Ca-Mg-Bi compound CaMg2Bi2 [P-3m1], Te on the Bi site / ML-r2SCAN+rVV10 with HSE06 band edges (remark: further charges may be stable) / ε(+/0) − Ev: 1.06 eV
TeSe2 [R-3m], H interstitial / ML-r2SCAN+rVV10 with HSE06 band edges (remark: further charges may be stable) / ε(+/0) − Ev: 0.36 eV
SnCdAg2TeSe3 [Cm], Zr on the Cd site / ML-r2SCAN+rVV10 with HSE06 band edges (remark: further charges may be stable) / ε(+/0) − Ev: 0.56 eV
Mg3ZnSe4 [P-43m], Co on Mg's site / ML-HSE06 hybrid DFT (remark: further charges may be stable) / ε(+/0) − Ev: 0.13 eV